Surrogate-model predictions

crystal  method  remark  result
AcH2(111) [Fm-3m] covered by Cu3Al(021) [Pmmn]  surrogate r2SCAN+rVV10  -  interface separation energy 1.73 J m-2
La(0001) [P63/mmc] covered by ZrGe(001) [Pnma]  surrogate r2SCAN+rVV10  -  interface separation energy 2.36 J m-2
Nb2Se9(001) [P-1] covered by FeCo(110) [Pm-3m]  surrogate r2SCAN+rVV10  this method failed a lab check: work of separation  interface separation energy 1.98 J m-2
BaCl2(001) [Pnma] covered by GaAs(111)A [F-43m]  surrogate r2SCAN+rVV10  -  interface separation energy 0.43 J m-2
Mg(0001) on ReB2(11−20) (rhenium diboride structure)  surrogate r2SCAN+rVV10  this method has passed no lab check, and failed one on pairs that react  work of interfacial separation per unit area 2.97 J m-2
Ce(111) bonded to MgO(110)  surrogate r2SCAN+rVV10  this method failed a lab check: a work of adhesion's change between two substrates  work of interfacial separation per unit area 2.26 J m-2
YPd3(111) [Pm-3m] covered by Ni(111) [Fm-3m]  surrogate r2SCAN+rVV10  -  interface separation energy 3.39 J m-2
PbI2(0001) [P63mc] covered by NbAu2(10-10) [P6/mmm]  surrogate r2SCAN+rVV10  this method failed a lab check: work of separation  interface separation energy 1 J m-2
SrF2(110) [Fm-3m] covered by ZrMo2O8(001) [C2/c]  surrogate r2SCAN+rVV10  -  interface separation energy 0.81 J m-2
PbF4(001) [I4/mmm] covered by SrS(100) [Fm-3m]  surrogate r2SCAN+rVV10  -  interface separation energy 1.05 J m-2
Ga2O3(01-12) [R-3c] covered by Pm(0001) [P63/mmc]  surrogate r2SCAN+rVV10  this method failed a lab check: work of separation  interface separation energy 2.4 J m-2
Pm-3m VTc(100) on Pm-3m YPt3(111)  surrogate r2SCAN+rVV10  -  interface separation energy 4.36 J m-2
LaCu2(10-11) [P6/mmm] covered by Pt2Si(100) [I4/mmm]  surrogate r2SCAN+rVV10  -  interface separation energy 2.95 J m-2
P6/mmm YSi2(10-10) on P63/mmc PdTe(10-10)  surrogate r2SCAN+rVV10  -  interface separation energy 1.33 J m-2
BaHBr(001) [P4/nmm] covered by W(111) [Im-3m]  surrogate r2SCAN+rVV10  this method failed a lab check: work of separation  interface separation energy 0.61 J m-2
I4/mmm Ba4Sb2O(001) on I4/mmm Ca4As2O(001)  surrogate r2SCAN+rVV10  -  interface separation energy 0.5 J m-2
Pm-3m TiIr3(110) on Fm-3m Ir(111)  surrogate r2SCAN+rVV10  -  interface separation energy 5.02 J m-2
Si(100) [Fd-3m] covered by HfW2(111) [Fd-3m]  surrogate r2SCAN+rVV10  this method failed a lab check: work of separation  interface separation energy 4.3 J m-2
Nb2O5(111) [C2/c] covered by La2SiO5(100) [P21/c]  surrogate r2SCAN+rVV10  -  interface separation energy 1.51 J m-2
Im-3m V(100) on I4/m Hf5Te4(110)  surrogate r2SCAN+rVV10  -  interface separation energy 2.09 J m-2
FeSi(110) [P213] covered by TiW(110) [Fd-3m] [bcc (110)]  surrogate r2SCAN+rVV10  this method failed a lab check: work of separation  interface separation energy 4.82 J m-2
CaSnO3(010) [Pnma] covered by ScRh3(110) [Pm-3m]  surrogate r2SCAN+rVV10  this method failed a lab check: work of separation  interface separation energy 2.71 J m-2
HfB2(11-20) [P6/mmm] covered by NbIr3(100) [Pm-3m]  surrogate r2SCAN+rVV10  -  interface separation energy 5.11 J m-2
Pnma PtSi(011) on P63/mmc Pt2B(10-10)  surrogate r2SCAN+rVV10  -  interface separation energy 2.71 J m-2